Properties predicted by machine learning for materials that may not exist (not simulated directly)

## Be2NiGeO4 (space group Fmm2)
ML-r2SCAN+U results
E_f: -2.06 eV per atom